Estimates for ideal, clean interfaces

ML-r2SCAN+rVV10 gives cubic YIr2 (111) on a rock-salt HoS (100) substrate a work of interfacial separation of 2.2 J/m2.
ML-r2SCAN+rVV10 predicts that rhombohedral PdCoO2 (01-12) on a tetragonal ZnSiAs2 (101) substrate (remark: this method failed a lab check: work of separation) has a work of interfacial separation of 0.72 J/m2.
ML-r2SCAN+rVV10 predicts that the SrVO3 (110)–Rh (001) interface (remark: this method has passed no lab check, and failed one on pairs that react) has a work of separation (WoS) of 1.76 J/m2.
ML-r2SCAN+rVV10 gives tetragonal Ti3Ge (101) on a tetragonal TiAl (101) substrate a work of interfacial separation of 3.44 J/m2.